Values estimated by a neural network for known or invented materials (not calculations)

We ran ML-DFT (r2SCAN) on tetragonal Ba3Ga3Ir3Ni7Pt (space group P4/mmm) and found that its absorptive part of the interband relative permittivity at 3 eV is 11.1.